- Ru3PtIn4 (Pmmm, no. 47): ML-DFT-r2SCAN plasma frequency 4.62 eV
- NiHgGe2Se6 (C2/m, no. 12): ML-DFT-HSE06 ε∞ 8.2
- In0.625Ga0.375As0.0625P0.9375/Hg0.1875Cd0.8125Se on InP(110): ML-HSE06 + spin-orbit coupling (remark: this method failed a lab check) conduction band lineup (Hg0.1875Cd0.8125Se measured from In0.625Ga0.375As0.0625P0.9375) -0.40 eV
- ZrSiTe/monolayer SnO contact: ML-r2SCAN+rVV10 with HSE06 band edges (remark: this method failed a lab check) ΦBn 2.22 eV
- AgBi(SO4)2 (I-4, no. 82): ML-DFT-r2SCAN (remark: without LO-TO splitting) ω_max(Γ) 1112 1/cm
- C26H36PdN2O14 (P-1): ML-r2SCAN+rVV10 formation energy per atom -0.44 eV/atom
- CaRh2Y2 (R3m): ML-DFT-r2SCAN modulus of rigidity (G) 22.9 GPa
- UOs2Ge2 (I4/mmm, no. 139): ML-DFT-r2SCAN electrical resistivity at 300 K 44.1 μΩ cm
- Be2Ge3O8 (P2/m, no. 10): ML-DFT-r2SCAN average electron effective mass 0.38 m0
- R-3c AlF3(01-12) on I41/amd TaBO4(110): ML-r2SCAN+rVV10 with HSE06 band edges valence band lineup (AlF3 measured from TaBO4) -2.65 eV
- Mn5FeCo2Rh4 (P4/mmm, no. 123): ML-DFT-r2SCAN bulk modulus K 177 GPa
- Ba4Sn2CuNi4O15 (C2, no. 5): ML-DFT-HSE06 predicted band-gap energy 1.83 eV
- Ge30Te19Se15S36 glass: ML-r2SCAN+rVV10 (remark: a learned potential made the glass) energy of formation -0.18 eV/atom
- Fe67Hf33 glass: ML-DFT-r2SCAN (remark: a learned potential made the glass) mass per unit volume 10.87 g/cm^3
- Sr0.5Pb0.5HfO3/BaTiO3 on SrTiO3(001): an ML model of a dielectric-dependent hybrid + spin-orbit coupling (remark: this method failed a lab check) valence band lineup (Sr0.5Pb0.5HfO3 measured from BaTiO3) 0.63 eV
- BaMgAsF (P4/nmm, no. 129), lanthanum substitutional on barium: ML-DFT-HSE06 (remark: further charges may be stable) (0/+1) defect level above the top of the valence band 2.15 eV
- W6Sr6In (R-3m, no. 166): ML-DFT-r2SCAN predicted band-gap energy 0.00 eV
- Mg2GeO4 (Pnma, no. 62), (100) face: ML-r2SCAN+rVV10 ionization potential (IP) 5.99 eV
- InSbF5 (P-1, no. 2): ML-r2SCAN+U and HSE06 low-frequency dielectric constant 16.8
- BaY2O4 (Pnma), Ba and Y on each other's sites, charge: 0: ML-DFT-r2SCAN antisite pair formation energy (nearby sites) 2.18 eV
- Rb3CdH5 (I4/mcm, no. 140): ML-DFT-r2SCAN modulus of rigidity (G) 9.5 GPa
- film of C15 PrMg2(100) on tetragonal Bi2O2Te(101): ML-r2SCAN+rVV10 with HSE06 band edges (remark: this method failed a lab check; 4f levels left out) ΦBn -0.66 eV
- Ca4MnO5 (C2/m, no. 12), (001) face, from the bulk band edges: ML-r2SCAN+U ionization potential (IP) 3.62 eV
- Ba4Al3Mg (Pm, no. 6): ML-DFT-r2SCAN modulus of rigidity (G) 11.5 GPa